Surrogate-model predictions

According to surrogate r2SCAN+rVV10, YCu5 (0001) on top of CuTe (001) has a work of separation W_sep of 1.4 J/m².